Estimated by a model fitted to DFT

Formula; Theory; Remark; Work of separation [J/m²]
rhombohedral RbHoO₂(101̄1) with a tetragonal TlInTe₂(110) overlayer; surrogate r2SCAN+rVV10; -; 0.76
orthorhombic Ca₂Sn(001) with a cubic ZrB₁₂(100) overlayer; surrogate r2SCAN+rVV10; this method failed a lab check: work of separation; 2.08
cubic Ca₃SnO(100) with a cubic GeTe(100) overlayer; surrogate r2SCAN+rVV10; -; 0.97
A15 Nb₃Te(110) with a tetragonal Nb₅Si₃(110) overlayer; surrogate r2SCAN+rVV10; -; 4.61
monoclinic BiSe₂(100) with an orthorhombic LaYO₃(100) overlayer; surrogate r2SCAN+rVV10; -; 1.03
trigonal CdAs₂O₆(101̄2) with a cubic V₃Si(100) overlayer; surrogate r2SCAN+rVV10; this method failed a lab check: work of separation; 3.83
cubic RbCl(100) with a tetragonal Zr₂Ni(211) overlayer; surrogate r2SCAN+rVV10; this method failed a lab check: work of separation; 0.57
rhombohedral Ga₂O₃(011̄2) with a tetragonal Ta₅Si₃(101) overlayer; surrogate r2SCAN+rVV10; this method failed a lab check: work of separation; 2.65
TiSi2-type RuAl₂(001) with an orthorhombic Sr₂PdO₃(001) overlayer; surrogate r2SCAN+rVV10; -; 0.95
rhombohedral Zr₃O(101̄1) with a hexagonal NbAu₂(101̄1) overlayer; surrogate r2SCAN+rVV10; -; 3.42
cubic Cs₂SnCl₆(110) with a cubic RuAl(110) overlayer; surrogate r2SCAN+rVV10; this method failed a lab check: work of separation; 0.7
Ir(001)/SiC(112̄0) (4H type); surrogate r2SCAN+rVV10; this method failed its lab check; 4.17
tetragonal GeO₂(100) with a hexagonal WC(101̄0) overlayer; surrogate r2SCAN+rVV10; this method failed a lab check: work of separation; 1.33
Fd-3m Ti2C(100) on Im-3m Na(110); surrogate r2SCAN+rVV10; -; 0.98
P4132 Ta3Al2C(110) on Fm-3m Tl2PtCl6(110); surrogate r2SCAN+rVV10; this method failed a lab check: work of separation; 1.74
Fm-3m TiN(100) on F-43m NbRuSb(100); surrogate r2SCAN+rVV10; this method failed a lab check: work of separation; 1.97
cubic ScPt₃(100) with a cubic SrTl(100) overlayer; surrogate r2SCAN+rVV10; -; 3.21
R-3m TlBiS2(0001) on P43212 Y2Ge2O7(100); surrogate r2SCAN+rVV10; -; 0.5
rhombohedral NiS(101̄1) with a cubic Ir(111) overlayer; surrogate r2SCAN+rVV10; -; 2.68
rhombohedral RbTmO₂(0001) with a rhombohedral CaPdF₆(011̄2) overlayer; surrogate r2SCAN+rVV10; -; 0.87
cubic CdTe(110) with a trigonal Sm₂O₂Se(011̄1) overlayer; surrogate r2SCAN+rVV10; -; 0.4
cubic Mo₃Ga(100) with a fcc Pd(111) overlayer; surrogate r2SCAN+rVV10; -; 4.55
hexagonal YCu₅(101̄0) with a pyrite-type CuS₂(100) overlayer; surrogate r2SCAN+rVV10; -; 2.84
hexagonal SrAgP(101̄0) with a cubic PtSn₂(111) overlayer; surrogate r2SCAN+rVV10; this method failed a lab check: work of separation; 1.02
orthorhombic Pd₇Se₄(100) with a TiSi₂(010) [Cmcm] overlayer; surrogate r2SCAN+rVV10; -; 3.3
rhombohedral LaAlO₃(101̄4) with a pyrochlore La₂Zr₂O₇(110) overlayer; surrogate r2SCAN+rVV10; -; 1.15
hexagonal BaAgP(0001) with a trigonal La₂O₃(0001) overlayer; surrogate r2SCAN+rVV10; -; 0.42
monoclinic ScAl₃N₄(010) [wurtzite (11-20)] with a hexagonal Zr(0001) overlayer; surrogate r2SCAN+rVV10; this method failed a lab check: work of separation; 2.59
R-3 Pd20Te7(11-20) on P4/mbm Hf3Ge2(100); surrogate r2SCAN+rVV10; -; 3.79
hexagonal Tc(0001) with a rock-salt TbAs(100) overlayer; surrogate r2SCAN+rVV10; -; 2.49
orthorhombic IrSi(011) with a tetragonal NbAs(001) overlayer; surrogate r2SCAN+rVV10; -; 4.47
tetragonal La₂O₂Te(102) with a hexagonal Nb₂GaC(0001) overlayer; surrogate r2SCAN+rVV10; this method failed a lab check: work of separation; 1.33